YbZr2Si2 (space group I4/mmm), V_Yb migration, path: the easiest | ML-r2SCAN on a learned potential's paths | migration barrier: 1.79 eV
Li3VO4 (space group I-43m), Li migration by the vacancy mechanism, charge: 1, path: the easiest | ML-HSE06 on a learned potential's paths | migration barrier: 0.49 eV
LaCu3S3 (space group Pca21), La migration by the vacancy mechanism, charge: 1, path: the easiest | ML-r2SCAN+rVV10 on a learned potential's paths | migration barrier: 1.66 eV
BaInPSe (space group R3m), selenium diffusing interstitially, path: the easiest | ML-r2SCAN+rVV10 on a learned potential's paths | migration barrier: 0.52 eV
LiAlSe2 (space group I-42d), V_Li migration, ion charge: 1, path: the easiest | ML-r2SCAN on a learned potential's paths | migration barrier: 0.56 eV
GeP4Se7 (space group P-3m1), germanium diffusing interstitially, ion charge: 2, path: the easiest | ML-r2SCAN+rVV10 on a learned potential's paths | migration barrier: 0.78 eV
Ba5Sb3F (space group I4/mcm), Ba migration by the vacancy mechanism, charge: 2, path: the easiest | ML-HSE06 on a learned potential's paths | migration barrier: 0.68 eV
LaRhSi2 (space group Pnma), V_La migration, path: the easiest | ML-r2SCAN on a learned potential's paths | migration barrier: 2.43 eV
HfNi11P (space group C2/m), Ni migration by the vacancy mechanism, path: the easiest | ML-r2SCAN on a learned potential's paths | migration barrier: 0.97 eV
ZnF2 (space group P4_2/mnm), fluorine diffusing interstitially, ion charge: -1, path: the easiest | ML-r2SCAN on a learned potential's paths | migration barrier: 0.03 eV
HfGa2 (space group I41/amd), Ga migration by the interstitial mechanism, path: the easiest | ML-r2SCAN on a learned potential's paths | migration barrier: 0.22 eV
Ti2O3(SO4) (space group Ibam), V_O migration, ion charge: -2, path: the easiest | ML-r2SCAN on a learned potential's paths | migration barrier: 0.77 eV
Hg2Be3SeS4 (space group I-4m2), Be migration by the vacancy mechanism, charge: 2, path: the easiest | ML-HSE06 on a learned potential's paths | migration barrier: 1.33 eV
LaVO4 (space group I4_1/amd), lanthanum diffusing interstitially, ion charge: 3, path: the easiest | ML-r2SCAN on a learned potential's paths | migration barrier: 0.30 eV
Ba2Si (space group Fm-3m), V_Ba migration, ion charge: 2, path: the easiest | ML-r2SCAN on a learned potential's paths | migration barrier: 0.47 eV
Sn2Ge2RuAu (space group P-1), Sn migration by the vacancy mechanism, path: the easiest | ML-r2SCAN on a learned potential's paths | migration barrier: 0.97 eV